ML estimates (not first-principles results)

R-3m Sr3P2O8(0001) on Pm-3m LaAlO3(110)
functional: ML-r2SCAN+rVV10 with HSE06 band edges
valence band step from LaAlO3 to Sr3P2O8: 0.30 eV

LaSF(001) [P4/nmm]/AgAlO2(10-10) [P6_3/mmc] interface
functional: ML-r2SCAN+rVV10 with HSE06 band edges
valence band step from AgAlO2 to LaSF: -0.22 eV

P-3m1 Sm2O2Se(01-11) on Pm-3m PbTiO3(100)
functional: ML-r2SCAN+rVV10 with HSE06 band edges
remark: 4f levels left out
valence band step from PbTiO3 to Sm2O2Se: 1.07 eV

C2/c Al2Ge2O7(11-1) on Fd-3m La2Zr2O7(110)
functional: ML-r2SCAN+rVV10 with HSE06 band edges
valence band step from La2Zr2O7 to Al2Ge2O7: -0.98 eV

Pn-3m Ag2O(100) on P-4m2 InGaP2(100) [zincblende (110)]
functional: ML-r2SCAN+rVV10 with HSE06 band edges
valence band step from InGaP2 to Ag2O: -0.47 eV

AlF3(01-12) [R-3c]/WS2(0001) [P6_3/mmc] interface
functional: ML-r2SCAN+rVV10 with HSE06 band edges
valence band step from WS2 to AlF3: -7.25 eV

SnSe(100) [Pnma]/PtS2(0001) [P-3m1] interface
functional: ML-r2SCAN+rVV10 with HSE06 band edges
valence band step from PtS2 to SnSe: 0.68 eV

ZrO2(101) [P4_2/nmc]/SrBi2O4(100) [C2/m] interface
functional: ML-r2SCAN+rVV10 with HSE06 band edges
valence band step from SrBi2O4 to ZrO2: -1.12 eV

BaF2(111) [Fm-3m]/Ge(100) [Fd-3m] interface, lattice match 2
functional: ML-r2SCAN+rVV10 with HSE06 band edges
valence band step from Ge to BaF2: -5.81 eV

PbF4(001) [I4/mmm]/MgCl2(0001) [P-3m1] interface
functional: ML-r2SCAN+rVV10 with HSE06 band edges
valence band step from MgCl2 to PbF4: -2.71 eV

Pmn21 Cu2HgSiS4(010) on P-3m1 TiO2(0001)
functional: ML-r2SCAN+rVV10 with HSE06 band edges
valence band step from TiO2 to Cu2HgSiS4: 2.47 eV

Fdd2 PtF4(010) on Pnma AlO2H(100)
functional: ML-r2SCAN+rVV10 with HSE06 band edges
valence band step from AlO2H to PtF4: -0.52 eV

MoO3(100) [Pnma]/K2PtS2(001) [Immm] interface
functional: ML-r2SCAN+rVV10 with HSE06 band edges
valence band step from K2PtS2 to MoO3: -2.36 eV

Ba3P2O8(0001) [R-3m]/Si2N2O(100) [Cmc2_1] interface
functional: ML-r2SCAN+rVV10 with HSE06 band edges
valence band step from Si2N2O to Ba3P2O8: 3.50 eV

RbDyS2(10-11) [R-3m]/LaSF(001) [P4/nmm] interface
functional: ML-r2SCAN+rVV10 with HSE06 band edges
remark: 4f levels left out
valence band step from LaSF to RbDyS2: 0.48 eV

Na2O(111) [Fm-3m]/SrSi6N8(100) [Imm2] interface
functional: ML-r2SCAN+rVV10 with HSE06 band edges
valence band step from SrSi6N8 to Na2O: 0.20 eV